Machine-learned estimates follow: all values approximate what the named method would give, and none is a calculation or measurement. Some random noise has been added.

System: the 1NN complex of an interstitial Ti atom with the Sc_i defect in cuprite Cu2O; functional: estimated HSE06; binding energy (drop in energy from two distant neutral defects to one neutral pair): 2.57 eV.
The estimated HSE06 result for the sequential binding energy (energy with which the preformed neutral cluster holds one further neutral interstitial) of Au at an interstitial site added to a vacancy whose nearest neighbours include one Si in germanium is 5.0 eV.
The table lists the estimated r2SCAN+rVV10 impurity-modified work of separation for Co2Si-type Ni2Si(210) covered first with Zr at an areal density of 5.6 nm^-2 and then with Os(0001) (remark: this method has passed no lab check, and failed one on pairs that react) as 3.75 J/m².
The estimated HSE06 functional places the complex binding energy (sum of the two neutral formation energies minus that of the neutral pair) for one Ag atom in an interstitial position and the Hf_Ga substitutional defect side by side in GaAs (F-43m) at 0.8 eV.
Within the estimated HSE06 approximation, the defect binding energy (pair and separate parts all uncharged, positive means bound) for C (Fd-3m) with interstitial Nb sitting right next to interstitial Nb takes the value 5.03 eV.
Turning to the Al(111)/C49-type HfSi2(101) stack with 9.4 atoms of F per square nanometre between the layers (remark: this method has passed no lab check, and failed one on pairs that react), the estimated r2SCAN+rVV10 work of adhesion (energy per area to part the interface into relaxed surfaces, leaving the impurity where the energy is lower) amounts to 1.28 J/m².
For the Ir(111)/KCl(001) (rock salt structure) boundary decorated with C at a dose of 5.1e14 cm^-2 (remark: this method failed a lab check: a work of adhesion's change between two substrates), the relaxed separation work (lower of the values for leaving the impurity on the film or on the substrate) at the estimated r2SCAN+rVV10 level of theory is 0.3 J/m2.
Within estimated HSE06, the binding energy (energy released when two neutral defects form a neutral pair) for silicon with substitutional Nb on the Si site sitting right next to interstitial H comes to 1.7 eV.
Here the neutral complex binding energy for the Cu-on-Si substitution and Ge occupying one Si site in adjacent positions in the silicon lattice is given by estimated HSE06 as about 0.11 eV.
Method: estimated HSE06; property: sequential binding energy (energy with which the preformed neutral cluster holds one further neutral interstitial); structure: the complex formed when an extra Cl atom between lattice sites joins a vacancy decorated with one S on adjacent substitutional sites in germanium; value: about 2.59 eV.
For the defect-pair binding energy (all species neutral, positive for attraction) of Hf at an interstitial site directly beside C substituting for Zn in zinc-blende ZnSe, estimated HSE06 yields about 4.2 eV.
Note that the estimated r2SCAN segregation energy for the Ga-on-Si substitution placed at the amorphous Al0.7Ca0.3O1.35-on-SiGe3(001) interface (remark: an idealized interface; a learned potential made the glass) is about -0.3 eV.
Entry for a single Ag interstitial immediately neighbouring Ag at an interstitial site in SiGe: estimated HSE06 neutral-state binding energy = 0.6 eV.
If estimated HSE06 is used for the nearest-neighbour pair of the Al_Si substitutional defect and the Pd interstitial in SiGe (F-43m), the resulting binding energy (separated minus paired, all defects neutral) is about 1.23 eV.
The work of separation after relaxation obtained with estimated r2SCAN+rVV10 for Nb(110)/N-ended Ta2N(-12-11) (ε-Fe2N structure) with 7.8 atoms of O per square nanometre between film and substrate (remark: this method has passed no lab check, and failed one on pairs that react) is about 2.51 J/m².
Based on estimated r2SCAN+rVV10, the relaxed separation work for Cu3Au(111) on fluorite-type CaF2(111) with 1.0e15 atoms/cm² of Zr between them (remark: this method failed a lab check: a work of adhesion's change between two substrates) is estimated at 1.4 J/m2.
What does estimated HSE06 give for the pair stabilization energy (energy saved by combining two neutral defects into a neutral complex) of a pair of adjacent defects in SiGe, ordered as zinc blende (the real alloy is random) comprising the Al_i defect and one H atom in place of a host Si atom? 3.8 eV.
